The numbers that follow are not calculations or measurements: all are machine-learned estimates of what the specified method would give. Some random noise has been added.

The estimated r²SCAN+rVV10 result for the relaxed work of separation (impurity left on the energetically preferred surface) of the interface between Al(111) and Zr-terminated ZrB$_2$(0001) containing 11.5 atoms/nm² of N (remark: this method has passed no lab check, and failed one on pairs that react) is 3.40 J/m^2.
For reference, the estimated HSE06 interstitial trapping energy (energy before capture minus energy after, neutral charge states throughout) for a vacancy whose nearest neighbours include four S in diamond cubic Si (Fd-3m) after capturing one Na atom in an interstitial position is 2.4 eV.
Note on Nb_i–V_Ge in α-Ge: binding energy (positive if they attract) (between neutral defects) with estimated HSE06 is 3.0 eV.
The predicted E_bind for neutral defects (positive = bound) for a complex of indium substituting for silicon and the tantalum interstitial in zinc-blende Si0.5Ge0.5 (atomically ordered alloy), using estimated HSE06, is 1.0 eV.
The table lists the estimated r²SCAN interface segregation energy for an interface between YGe (CrB type) and Si(110) containing interstitial Cu (remark: an idealized interface) as -1.9 eV.
The value we adopt for the estimated HSE06 binding energy E_b (> 0 is attractive) for neutral pair from neutral constituents of the bromine-gallium pair (Br(Ge)–Ga(Ge)) in α-germanium is 1.3 eV.
Within estimated HSE06, the binding energy (> 0 is attractive) for neutral defects for Li on In's site next to interstitial H in zinc-blende InP (F-43m) comes to 2.5 eV.
Modelling ZrSi$_2$ (C49) on Ge(001) with one N atom in place of a host Ge atom at the interface (remark: an idealized interface) with estimated r²SCAN, one finds that the bulk-to-interface transfer energy (dopant energy at the best interface site minus that in the semiconductor) is -3.8 eV.
Result for the Cd–In complex (Cd(Si)–In(Ge)) in zinc blende GeSi (F-43m, ordered alloy), estimated HSE06 level, binding energy (positive if they attract) (between neutral defects): 0.8 eV.
For the dopant segregation energy (positive if the dopant prefers the semiconductor interior to every interface site) of an interface between Cr$_3$Si and SiGe(001) containing C substituting for Si (remark: an idealized interface), estimated r²SCAN yields about -2.3 eV.
The estimated HSE06 result for the binding energy (energy released on pairing) for neutral pair from neutral constituents of P on As's site next to interstitial Pd in zinc-blende AlAs (F-43m) is 0.8 eV.
Our estimated r²SCAN estimate of the bulk-to-interface transfer energy (dopant energy at the best interface site minus that in the semiconductor) for Be substituting for Si at the ScNi$_5$ (relaxed from COD 1523295)/SiGe(110) interface (remark: an idealized interface) is -1.15 eV.
If you need the work of adhesion (energy per area to part the interface into relaxed surfaces, leaving the impurity where the energy is lower) for the Nb(110)/TiAl-terminated Ti$_3$AlN(111) interface after the addition of an amount of Ti equivalent to 0.58 ML (remark: this method has passed no lab check, and failed one on pairs that react), estimated r²SCAN+rVV10 gives 3.5 J/m^2.
The estimated HSE06 E_bind (neutral pair from neutral constituents, isolated defects minus complex) for the Hf-F pair (Hf(Ce)–Fᵢ) in ceria (CeO₂) is 2.96 eV.
Checked the estimated r²SCAN segregation energy (final minus initial energy as the dopant leaves the semiconductor interior for the best interface site) for one H atom in an interstitial position at the interface that Si(001) forms with YGe (CrB type) (remark: an idealized interface) and got -1.8 eV.
If you need the Eb (neutral pair from neutral constituents, isolated defects minus complex) for the gold–selenium complex (Au_{Al}–Se_{As}) in aluminium arsenide (AlAs), estimated HSE06 gives about 2.2 eV.
